Surrogate-model predictions

{"formula": "H-phase Ti2AlN(0001)/TiO2(101) [P42/mnm] interface", "xc": "ML-estimated r2SCAN+rVV10", "remark": "this method failed a lab check: work of separation", "work of separation [J/m²]": 3.61}
{"formula": "tetragonal MoSi2(001)/trigonal B2O3(01-11) interface", "xc": "ML-estimated r2SCAN+rVV10", "remark": "this method failed a lab check: work of separation", "work of separation [J/m²]": 0.63}
{"formula": "Cmce KO(110) on Fm-3m Ba2MgWO6(110)", "xc": "ML-estimated r2SCAN+rVV10", "work of separation [J/m²]": 0.8}
{"formula": "tetragonal CuAu(001)/tetragonal Ca4Sb2O(001) interface", "xc": "ML-estimated r2SCAN+rVV10", "remark": "this method failed a lab check: work of separation", "work of separation [J/m²]": 1.67}
{"formula": "cubic Cu3TaSe4(110)/cubic CoAl2O4(110) interface", "xc": "ML-estimated r2SCAN+rVV10", "work of separation [J/m²]": 1.21}
{"formula": "orthorhombic NiSi(111)/orthorhombic CaCl2(010) interface", "xc": "ML-estimated r2SCAN+rVV10", "remark": "this method failed a lab check: work of separation", "work of separation [J/m²]": 0.71}
{"formula": "cubic CdS(110)/orthorhombic Ba2PdF6(100) interface", "xc": "ML-estimated r2SCAN+rVV10", "work of separation [J/m²]": 0.69}
{"formula": "cubic HfO2(111)/cubic SrSe(100) interface", "xc": "ML-estimated r2SCAN+rVV10", "work of separation [J/m²]": 0.59}
{"formula": "Pnnm PtGe2(010) on P63mc CdS(10-10)", "xc": "ML-estimated r2SCAN+rVV10", "remark": "this method failed a lab check: work of separation", "work of separation [J/m²]": 0.78}
{"formula": "tetragonal Y2BiO2(001)/tetragonal InGaAs2(001) [zincblende (100)] interface", "xc": "ML-estimated r2SCAN+rVV10", "remark": "this method failed a lab check: work of separation", "work of separation [J/m²]": 2.37}
{"formula": "cubic GaSb(100)/cubic perovskite RbCaF3(110) interface", "xc": "ML-estimated r2SCAN+rVV10", "work of separation [J/m²]": 0.48}
{"formula": "P63/mmc TaS2(0001) on P63/mmc La(0001)", "xc": "ML-estimated r2SCAN+rVV10", "work of separation [J/m²]": 2.6}